trigonal SrMg7Zn4O12 [P3m1, No. 156]; ML-r2SCAN+rVV10; modulus of elasticity in shear: 80 GPa
Ta10Si3Sm17 [Cmcm]; ML-PBEsol; modulus of elasticity in shear: 33.5 GPa
MnPd4In [P21/m]; ML-r²SCAN; modulus of elasticity in shear: 46.6 GPa
monoclinic RbIn5S8 [C2/m, No. 12]; ML-r2SCAN+D4; modulus of elasticity in shear: 19.1 GPa
rhombohedral Li4Mn3TaS8 [R-3m, No. 166]; ML-PBEsol; modulus of elasticity in shear: 38.1 GPa
rhombohedral GdSb3O9 [R-3m, No. 166]; ML-r²SCAN; modulus of elasticity in shear: 85 GPa
tetragonal HfPt12In3 [P4/nmm, No. 129]; ML-r²SCAN; modulus of elasticity in shear: 76 GPa
Hf2SnO5 [Pnma]; ML-r2SCAN+rVV10; modulus of elasticity in shear: 61 GPa
La4Hf2Ni2SbAs6P [Cc]; ML-r²SCAN; modulus of elasticity in shear: 52 GPa
tetragonal ordered Sr0.25Ca0.75Pd [P4/mmm, No. 123]; ML-r²SCAN; modulus of elasticity in shear: 23.0 GPa
cubic Ca6SiSO7 [F-43m, No. 216]; ML-r2SCAN+rVV10; modulus of elasticity in shear: 43.6 GPa
rhombohedral Zn3NiMo2W3O19 [R-3, No. 148]; ML-r2SCAN+U; modulus of elasticity in shear: 35.2 GPa